Properties predicted by machine learning for real and hypothetical materials:

We ran ML-r²SCAN on Co4Fe4Ir3Ni2Pt3 [Pm] and found that its transverse sound velocity is 2.66 km/s.